Estimated by a model fitted to DFT

{"compound": "HfO2", "space_group": "Pca21", "system": "F on O's site next to interstitial Cr", "method": "ML-predicted HSE06 hybrid DFT", "pair binding energy (neutral pair from neutral constituents, positive means attraction) [eV]": 1.05}